{"formula": "AlGaSb2(001) covered by TiCu", "xc": "ML-DFT-r2SCAN", "interfacial energy γ [J m-2]": 0.24}